Rough figures, taken from calculations and perturbed at random

Within approximate HSE06, a V<sub>Al</sub>-Y<sub>Al</sub> pair in α-aluminum(III) oxide (remark: Y_Al–v_Al(+1) can rearrange into a lower defect; the host may rearrange around Y_Al–v_Al(+1); Y_Al–v_Al can rearrange into a lower defect) is found to have a (0/+) defect level above the top of the valence band of 0.72 eV.

Within approximate HSE06, an In<sub>Zn</sub>-Cu<sub>Zn</sub> pair in wurtzite zinc monoxide is found to have a binding energy E<sub>b</sub> (energy released on pairing) for Cu<sub>Zn</sub><sup>0</sup> + In<sub>Zn</sub><sup>+</sup> + e⁻ ⇌ (Cu<sub>Zn</sub>–In<sub>Zn</sub>)<sup>0</sup> of 0.48 eV.

A V<sub>Ge</sub>-S<sub>Ge</sub> pair in diamond-cubic germanium (#227) was studied in approximate HSE06, where its binding energy E<sub>b</sub> (energy released on pairing) for n-type limit, E<sub>F</sub> = E<sub>c</sub> equals 1.85 eV.

Within approximate HSE06, a V<sub>Ga</sub>-Zn<sub>Ga</sub> pair in ZB gallium monoarsenide (remark: Zn_Ga–v_Ga(0) can rearrange into a lower defect; the host may rearrange around Zn_Ga–v_Ga(0); Zn_Ga–v_Ga can rearrange into a lower defect; v_Ga can rearrange into a lower defect) is found to have a binding energy E<sub>b</sub> (energy released on pairing) for Zn<sub>Ga</sub><sup>-</sup> + V<sub>Ga</sub><sup>0</sup> + h⁺ ⇌ (Zn<sub>Ga</sub>–V<sub>Ga</sub>)<sup>0</sup> of 0.28 eV.